## NaBa4Be2Zr2Co6O18ICl2 (P42nm, tetragonal)
ML-DD-r2SCANH with spin-orbit coupling results
excess of the least direct gap over the band gap by DD-r2SCANH: 0.03 eV

## Zn16Nb7SbN24 (Pm, monoclinic), evaluated at temperature T = 300 K
ML-r²SCAN results
lattice thermal conductivity in 100 nm grains: 7 W/(m K)